hexagonal TiSe (10-10) on a cubic Rb2O (100) substrate was studied in ML-r2SCAN+rVV10 with HSE06 band edges (remark: this method failed a lab check), where its n-type Schottky barrier equals 2.08 eV.

amorphous Si68Fe16Ge12B4 oxynitride with 49% N was studied in ML-r2SCAN+rVV10 (remark: a learned potential made the glass), where its formation energy E_f equals -1.72 eV/atom.

Within ML-r2SCAN with HSE06 band edges, the O vacancy in tetragonal O2Pt in I41/amd, no. 141 (growth conditions giving the lowest defect formation energy) (remark: further charges may be stable) is found to have a formation energy for E_F in the middle of the band gap of 1.38 eV.

Ti14Nb5O4N17 in P-1 was studied in ML-GGA-PBEsol, where its shear modulus of elasticity equals 158 GPa.

ZnTiON glass (50.8 at.% Zn, 5.6 at.% Ti, 6.5 at.% O and 37 at.% N) was studied in ML-r2SCAN with HSE06's shift (remark: a learned potential made the glass; this method failed a lab check), where its predicted Tauc gap equals 2.07 eV.

Se-Sb-Sn glass (34 at.% Sb and 10 at.% Sn, balance Se) was studied in ML-r²SCAN (remark: a learned potential made the glass), where its DC dielectric constant equals 32.5.

Within ML-r²SCAN, monoclinic ordered CuGaSe1.5S0.5 in P21, no. 4 is found to have a bulk modulus B of 73 GPa.

Within ML-HSE06 with spin–orbit coupling, the GaAs0.4375P0.5625–In0.25Al0.75P heterointerface, coherently strained to (001)-oriented InAs (remark: this method failed a lab check) is found to have a valence-band edge of the first layer above that of the second layer of 0.57 eV.